Machine-learning estimates, not calculations

Si2N2O (space group Cmc21), Si on O's site next to Ti on Si's site; surrogate HSE06 hybrid DFT (remark: shallow levels aren't counted); transition level ε(+4/+2) measured down from the CBM: 5.89 eV
wurtzite ZnO (space group P63mc), interstitial F next to interstitial vanadium (V, which isn't a vacancy); ML-HSE06 hybrid DFT (remark: shallow levels aren't counted); transition level ε(+2/+1) measured down from the CBM: 0.85 eV
cubic Sc2O3 (space group Ia-3), Cl on O's site next to S on O's site; ML-estimated HSE06 hybrid DFT (remark: shallow levels aren't counted); transition level ε(+5/+3) measured down from the CBM: 4.57 eV
gallium monophosphide, defect pair of a vanadium interstitial defect and a H interstitial defect; estimated HSE06 hybrid DFT (remark: shallow levels aren't counted); transition level ε(+1/0) measured down from the CBM: 1.3 eV
beta-gallium sesquioxide (space group C2/m), Mnᵢ-Si_{Ga} pair; ML-predicted HSE06 hybrid DFT (remark: shallow levels aren't counted); transition level ε(+2/+1) measured down from the CBM: 0.97 eV
low quartz (silicon(IV) oxide), Kᵢ-Fᵢ pair; ML-predicted HSE06 hybrid DFT (remark: shallow levels aren't counted); transition level ε(+1/0) measured down from the CBM: 6.85 eV
beta-trisilicon tetranitride, Nb_{Si}-Ga_{Si} pair; ML-predicted HSE06 hybrid DFT (remark: shallow levels aren't counted); transition level ε(0/-1) measured down from the CBM: 1.97 eV
elemental silicon, Fᵢ-Se_{Si} pair; surrogate HSE06 hybrid DFT (remark: shallow levels aren't counted); transition level ε(+1/0) measured down from the CBM: 0.03 eV
ferroelectric orthorhombic hafnium(IV) oxide, Fᵢ-Li_{Hf} pair; ML-estimated HSE06 hybrid DFT (remark: shallow levels aren't counted); transition level ε(-1/-2) measured down from the CBM: 4.58 eV
wurtzite AlN (space group P63mc), As on N's site next to Be on Al's site; surrogate HSE06 hybrid DFT (remark: shallow levels aren't counted); transition level ε(+1/0) measured down from the CBM: 4.04 eV
monoclinic zirconium(IV) oxide (space group P2₁/c), Ti_{Zr}-In_{Zr} pair; estimated HSE06 hybrid DFT (remark: shallow levels aren't counted); transition level ε(0/-1) measured down from the CBM: 4.54 eV
4H-carborundum (space group P6₃mc), Liᵢ-Cl_{Si} pair; estimated HSE06 hybrid DFT (remark: shallow levels aren't counted); transition level ε(+3/+2) measured down from the CBM: 2.62 eV
zinc-blende SiGe (space group F-43m), B on Si's site next to interstitial vanadium (V, which isn't a vacancy), an ordered alloy; estimated HSE06 hybrid DFT (remark: shallow levels aren't counted); transition level ε(+1/0) measured down from the CBM: 0.47 eV
zinc-blende GaAs (space group F-43m), Te on As's site next to Zr on Ga's site; surrogate HSE06 hybrid DFT (remark: shallow levels aren't counted); transition level ε(+2/0) measured down from the CBM: 0.15 eV
c-diindium trioxide, Sr_{In}-C_{O} pair; ML-HSE06 hybrid DFT (remark: shallow levels aren't counted); transition level ε(+5/+3) measured down from the CBM: 0.63 eV
tetragonal zirconium(IV) silicate (space group I4₁/amd), Na_{Zr}-Li_{Si} pair; surrogate HSE06 hybrid DFT (remark: shallow levels aren't counted); transition level ε(-2/-3) measured down from the CBM: 4.25 eV
α-aluminum(III) oxide (space group R-3c), Sn_{Al}-Mo_{Al} pair; ML-estimated HSE06 hybrid DFT (remark: shallow levels aren't counted); transition level ε(0/-1) measured down from the CBM: 2.41 eV
monoclinic hafnium zirconate (space group Pc), Cd_{Zr}-Al_{Hf} pair, chemically ordered alloy; estimated HSE06 hybrid DFT (remark: shallow levels aren't counted); transition level ε(+1/0) measured down from the CBM: 5.01 eV
cubic red copper oxide (space group Pn-3m), Ge_{Cu}-Cl_{O} pair; ML-estimated HSE06 hybrid DFT (remark: shallow levels aren't counted); transition level ε(+2/0) measured down from the CBM: 1.63 eV
diamond-cubic Ge (space group Fd-3m), Zn on Ge's site next to interstitial O; estimated HSE06 hybrid DFT (remark: shallow levels aren't counted); transition level ε(0/-1) measured down from the CBM: 0.67 eV